Estimated by a model fitted to DFT

formula	method	remark	interfacial work of separation [J/m²]
P63/mmc WSe2(0001) on I4/mmm Ba2SnO4(001)	estimated r2SCAN+rVV10	-	0.41
yttrium disilicide (101) (I41/amd) with a NbIr3 (100) (Pm-3m) overlayer	estimated r2SCAN+rVV10	-	5.04
gallium (010)/scheelite-type calcium molybdate (112)	estimated r2SCAN+rVV10	this method failed a lab check: a work of adhesion's change between two substrates	0.62
cadmium diphosphide (100) (Pna21) with an yttrium tantalate (001) (P2/c) overlayer	estimated r2SCAN+rVV10	-	0.76